- amorphous boron silicon potassium aluminum oxide (B0.52Si0.22K0.17Al0.09O1.44): ML-r²SCAN with HSE06's shift (remark: a learned potential made the glass; this method failed a lab check) predicted Tauc gap 7.13 eV
- amorphous C53Si41Zr6 oxide: ML-r²SCAN with HSE06's shift (remark: a learned potential made the glass; this method failed a lab check) predicted Tauc gap 6.15 eV
- amorphous titanium niobium lead oxide (Ti0.61Nb0.33Pb0.06O2.105): ML-r²SCAN with HSE06's shift (remark: a learned potential made the glass; this method failed a lab check) predicted Tauc gap 3.97 eV
- amorphous As11Se73Te16: ML-r²SCAN with HSE06's shift (remark: a learned potential made the glass; this method failed a lab check) predicted Tauc gap 1.10 eV
- a-Te-Ge-Se (31 at.% Ge and 23 at.% Se, balance Te): ML-r²SCAN with HSE06's shift (remark: a learned potential made the glass; this method failed a lab check) predicted Tauc gap 0.74 eV
- a-Zr-Al-O (cation ratio Zr:Al = 91:9): ML-r²SCAN with HSE06's shift (remark: a learned potential made the glass; this method failed a lab check) predicted Tauc gap 5.11 eV
- amorphous Ge55N45 oxide: ML-r²SCAN with HSE06's shift (remark: a learned potential made the glass; this method failed a lab check) predicted Tauc gap 4.60 eV
- amorphous hafnium zirconium yttrium titanium oxide (Hf0.53Zr0.25Y0.14Ti0.08O1.93): ML-r²SCAN with HSE06's shift (remark: a learned potential made the glass; this method failed a lab check) predicted Tauc gap 4.57 eV
- amorphous Ti-doped GeO2 (21 cation % Ti): ML-r²SCAN with HSE06's shift (remark: a learned potential made the glass; this method failed a lab check) predicted Tauc gap 4.90 eV
- amorphous Ti92Zr6Cu2 oxynitride with 6% N: ML-r²SCAN with HSE06's shift (remark: a learned potential made the glass; this method failed a lab check) predicted Tauc gap 3.67 eV
- amorphous H50Al46In4 oxide: ML-r²SCAN with HSE06's shift (remark: a learned potential made the glass; this method failed a lab check) predicted Tauc gap 5.12 eV
- amorphous germanium tantalum oxide (Ge0.75Ta0.25O2.125): ML-r²SCAN with HSE06's shift (remark: a learned potential made the glass; this method failed a lab check) predicted Tauc gap 5.05 eV
- amorphous zirconium tantalum silicon oxide (Zr0.58Ta0.28Si0.14O2.14): ML-r²SCAN with HSE06's shift (remark: a learned potential made the glass; this method failed a lab check) predicted Tauc gap 4.96 eV
- a-ZrSiON (33.1 at.% Zr, 5.4 at.% Si, 30.8 at.% O and 30.8 at.% N): ML-r²SCAN with HSE06's shift (remark: a learned potential made the glass; this method failed a lab check) predicted Tauc gap 3.14 eV
- amorphous niobium bismuth oxide (Nb0.56Bi0.44O2.06): ML-r²SCAN with HSE06's shift (remark: a learned potential made the glass; this method failed a lab check) predicted Tauc gap 3.79 eV
- amorphous Hf78In22 oxynitride with 16% N: ML-r²SCAN with HSE06's shift (remark: a learned potential made the glass; this method failed a lab check) predicted Tauc gap 3.66 eV
- a-Te-Sb-As (36 at.% Sb and 23 at.% As, balance Te): ML-r²SCAN with HSE06's shift (remark: a learned potential made the glass; this method failed a lab check) predicted Tauc gap 0.53 eV
- a-Se-Ge-Te-As (29 at.% Ge, 18 at.% Te and 11 at.% As, balance Se): ML-r²SCAN with HSE06's shift (remark: a learned potential made the glass; this method failed a lab check) predicted Tauc gap 1.03 eV
- amorphous Al55Hf34Ta11 oxide: ML-r²SCAN with HSE06's shift (remark: a learned potential made the glass; this method failed a lab check) predicted Tauc gap 5.18 eV
- a-SiMgON (32.5 at.% Si, 4.4 at.% Mg, 50.5 at.% O and 12.6 at.% N): ML-r²SCAN with HSE06's shift (remark: a learned potential made the glass; this method failed a lab check) predicted Tauc gap 5.82 eV
- amorphous tin indium tungsten oxide (Sn0.57In0.23W0.2O2.085): ML-r²SCAN with HSE06's shift (remark: a learned potential made the glass; this method failed a lab check) predicted Tauc gap 3.25 eV
- amorphous aluminum tantalum hafnium oxide (Al0.58Ta0.21Hf0.21O1.815): ML-r²SCAN with HSE06's shift (remark: a learned potential made the glass; this method failed a lab check) predicted Tauc gap 5.05 eV
- a-Ti-Y-Si-O (cation ratio Ti:Y:Si = 82:10:8): ML-r²SCAN with HSE06's shift (remark: a learned potential made the glass; this method failed a lab check) predicted Tauc gap 4.11 eV
- a-ZrLaON (32.2 at.% Zr, 4 at.% La, 51.1 at.% O and 12.8 at.% N): ML-r²SCAN with HSE06's shift (remark: a learned potential made the glass; this method failed a lab check) predicted Tauc gap 3.62 eV